Q: What does ML-HSE06 hybrid DFT give for Cd1 Ge2 Na2 S6 (No. 9)?
A: The predicted band gap is 3.44 eV.

Task: estimate the ML-HSE06 hybrid DFT result for Ag3OsI2Br6 (C2/m).
Answer: predicted band gap 0.00 eV

Q: What does ML-HSE06 hybrid DFT give for Be4 Hg1 S5 (No. 82)?
A: The predicted band gap is 3.65 eV.

Task: estimate the ML-HSE06+D3 result for Cu1 La1 Sn3 Te1 (No. 160).
Answer: predicted band gap 0.00 eV

Task: estimate the ML-HSE06 hybrid DFT result for Ba1 Ir1 O6 Sb1 (No. 149).
Answer: predicted band gap 1.69 eV

Q: What does ML-HSEsol give for Li1 Nd1 O4 Ti1 (No. 129) (remark: 4f levels left out)?
A: The predicted band gap is 4.19 eV.

Task: estimate the ML-HSE06 hybrid DFT result for Ge1 Zn1 Zr1 (No. 129).
Answer: predicted band gap 0.00 eV

Q: What does an ML model of an optimally tuned hybrid with spin-orbit coupling give for As2 Cd3 Ga2 P2 S4 Si2 (No. 3)?
A: The predicted band gap is 2.44 eV.

Task: estimate the ML-HSE06 hybrid DFT result for Dy7 Ga16 Hf2 Ir7 Nb1 Ni7 (No. 115) (remark: 4f levels left out).
Answer: predicted band gap 0.00 eV

Task: estimate the ML-HSE06 hybrid DFT result for Co4 La5 O15 Tl1 (No. 17).
Answer: predicted band gap 2.22 eV

Q: What does ML-HSE06 hybrid DFT give for Al1 Lu1 Mg1 Se4 (No. 74)?
A: The predicted band gap is 1.26 eV.

Q: What does ML-HSE06 hybrid DFT give for Ca3 In1 Pa6 S21 Sc1 (No. 15)?
A: The predicted band gap is 2.50 eV.

Q: What does ML-HSE06 hybrid DFT give for As4 Ba3 Na4 (No. 71)?
A: The predicted band gap is 0.59 eV.

Task: estimate the ML-HSE06 hybrid DFT result for Fe1 Ga1 O5 Ti1 (No. 53).
Answer: predicted band gap 3.44 eV

Task: estimate the ML-DD-RSH-CAM result for Rb2 Se8 Ti1 Tm2 Zr1 (No. 2) (remark: 4f levels left out).
Answer: predicted band gap 1.88 eV

Task: estimate the ML-HSE06 hybrid DFT result for lithium zinc niobate (No. 95).
Answer: predicted band gap 4.68 eV

Q: What does ML-GW (G0W0 from HSE06) give for Mg1 Sb2 Sn1 (No. 1)?
A: The predicted band gap is 1.14 eV.

Task: estimate the ML-HSE06 hybrid DFT result for Al5 Fe2 Ge3 (No. 156).
Answer: predicted band gap 0.00 eV

Q: What does ML-DD-r²SCANH with spin-orbit coupling give for Br3 Pb1 (No. 12)?
A: The predicted band gap is 3.03 eV.

Task: estimate the ML-HSE06 hybrid DFT result for C₂₀H₂₂Ta₄O₆S₂ (No. 2).
Answer: predicted band gap 3.06 eV

Q: What does ML-HSE06 hybrid DFT give for K3BiF7 (Cm)?
A: The predicted band gap is 1.24 eV.

Q: What does ML-GW (G0W0 from r²SCAN) give for Cu1 K1 Se3 Zr1 (No. 63)?
A: The predicted band gap is 0.95 eV.

Q: What does ML-HSEsol give for La1 Sb16 Si7 Zn8 (No. 82)?
A: The predicted band gap is 0.00 eV.

Task: estimate the ML-HSE06 hybrid DFT result for Al3 Ba3 In2 Ir1 O15 Zn3 (No. 42).
Answer: predicted band gap 2.49 eV